Machine-learning estimates for known or invented materials (not first-principles results):

## In3TlK2O6 (C2/m), In-site Mg (Mg_In)
an ML model of the study of a defect (r2SCAN, against HSE06's band edges) results
remark: further charges may be stable
ΔEf of the defect at midgap under optimal growth conditions for its formation: 0.3 eV

## P-421m BaSe3(001) on R-3m BaTiF6(10-10)
ML-r2SCAN+rVV10 with HSE06 band edges results
valence band step from BaTiF6 to BaSe3: 4.6 eV

## amorphous As57Al26Y17 oxide
ML-HSE results
remark: a learned potential made the glass
estimated electronic band gap taking tail states into account: 4.8 eV

## VSb2/6H-SiC(000-1) metal-semiconductor junction
ML-r²SCAN results
interfacial energy σ: 1.6 J/m^2

## GaIn3O6(010) surface (Cmc21), from the bulk band edges
ML-HSE results
IP: 8.3 eV

## C7H10F6O4 (C2/c)
ML-r2SCAN+rVV10 results
estimated VBM–CBM gap: 6.3 eV

## AgPd2P2O8(001) surface (P42/mcm)
ML-GGA-PBEsol results
vacuum work function: 5.9 eV

## TiSi2(010) [Cmcm] on orthorhombic InSbS3(001)
ML-r2SCAN+rVV10 with HSE06 band edges results
remark: this method failed a lab check
n-SBH: 0.3 eV